Within ML-r2SCAN+rVV10 with HSE06 band edges, Zn (0001)/ML InSe (remark: this method failed a lab check) is found to have an electron barrier of 0.21 eV.